| Crystal | Functional | Result |
|---|---|---|
| film of orthorhombic AlGaN2 (100) [wurtzite (11-20)] on hexagonal MoTe2 (0001), fit 2 | ML-r2SCAN+rVV10 with HSE06 band edges | ΔE_v (AlGaN2 relative to MoTe2) -1.3 eV |
| Immm Sr2PdO3(001) on I41/amd ScVO4(101) | ML-r2SCAN+rVV10 with HSE06 band edges | ΔE_v (Sr2PdO3 relative to ScVO4) 2.2 eV |